Predictions of a model fitted to DFT for possibly hypothetical materials (not calculations)

ML-vdW-DF-cx gives InGe (C2/m) an estimated band gap of 0.00 eV. ML-r²SCAN with HSE06 band edges gives the H_i defect in Cu2Al2TeS3 (C2) (remark: further charges may be stable) a transition level above valence band (+1/0) of 0.92 eV. ML-DFT (r2SCAN) gives the TiSnO4 (131) surface (Cmmm) an ionization potential of 7.49 eV. ML-DFT (r2SCAN) gives the W7Fe5 (100) surface (Cmmm) a surface energy of 3.03 J/m2.